Estimates, from a fitted model

Columns: ML-estimated energy gap [eV]; ML-estimated melting point T_m [K]; ML-estimated formation enthalpy per atom [eV/atom]
SrAg2GeTe4: 0.83 1030 -0.55
Cu1.56Ag0.44ZnSnSe4: 0.98 1085 -0.47
Ag2CdGeSe3.28S0.72: 1.63 1058 -0.36
Cd2GeSe4: 1.83 1126 -0.56
EuIn1.94Ga0.06As2: 0.11 1293 -0.74
Sr2Lu8Si2Sb2O21: 4.35 1937 -3.33
Ta2CdS6: 1.23 1425 -0.98
SrSiFeBiO6: 2.30 1433 -2.39
Ba1.8Ca0.2EuCl7: 3.50 1054 -2.76
Sr2Cu0.3Ni0.7O2Br2: 2.21 1357 -2.31
KB0.33Te1.67O6: 2.58 1102 -1.47
Ag3P10.45Ir0.55: 1.10 1125 -0.17
Cs2MoSe4: 1.83 932 -0.95
Gd2Sn1.96Pb0.04O7 [No. 227]: 4.77 2188 -2.88
HoBrO: 5.61 1703 -3.29
MgNaSbSe3: 1.74 933 -0.91
CdBi0.95Sc0.05ClO2: 3.10 1138 -1.39
KYSe2: 3.27 1719 -2.02
Y3In10Ag5Sn3S28: 1.72 1224 -0.86
Sr2SiS4: 3.87 1597 -1.84
AgHgPS4: 2.45 879 -0.31
MnTe3P: 1.33 934 -0.26
NaCa2DyNb4O14: 3.80 1720 -3.12
SnS3: 1.96 912 -0.49
C15H9.35V1.65: 2.29 639 0.10
MnInGaS4: 3.08 1355 -0.89
Ba3Dy2P4Se16: 2.18 1193 -1.16
Cs2Sn3(BiS5)2: 1.83 995 -0.68
Sn0.94Tb0.06O2: 3.99 2089 -2.07
SnAs2Se6: 1.36 718 -0.20
Sr2Sb2S3Ge2: 1.36 1122 -1.03
Ca1.88Sr0.12SmInTe5: 1.34 1321 -1.37